interface of In0.25Al0.625Ga0.125As with Zn0.375Cd0.25Mg0.375Se0.875Te0.125 grown on GaAs(001) by ML-HSE06 with spin–orbit coupling (remark: this method failed a lab check) -> hole barrier from the first layer into the second 0.60 eV
IrHg6Na2Ba3F24 in P1, (11-1) slab, from the bulk band edges by ML-DFT-r2SCAN -> ionization potential 6.21 eV
amorphous Si74In26 oxide by ML-r²SCAN with HSE06's shift (remark: a learned potential made the glass; this method failed a lab check) -> predicted Tauc gap 4.42 eV
CaHf0.25Ti0.75O3/CaZr0.75Sn0.25O3 on Sr0.5Pb0.5Zr0.5Hf0.5O3(001) by an ML model of a dielectric-dependent hybrid with spin–orbit coupling (remark: this method failed a lab check) -> electron barrier from the first layer into the second 1.84 eV
amorphous SiBaAlOxNy (Si:Ba:Al = 69:23:8, O:N = 29:71) by ML-r²SCAN with HSE06's shift (remark: a learned potential made the glass; this method failed a lab check) -> predicted Tauc gap 4.15 eV
SbSnF6 in P-1 by ML-r²SCAN+rVV10 -> electron effective mass 1.36 m_e
Cu2GeSe3 in Imm2, (010) surface by ML-DFT-r2SCAN -> work function 4.75 eV
amorphous Si0.65Al0.27Y0.08O1.825 by ML-DFT-r2SCAN (remark: a learned potential made the glass) -> static dielectric constant 5.52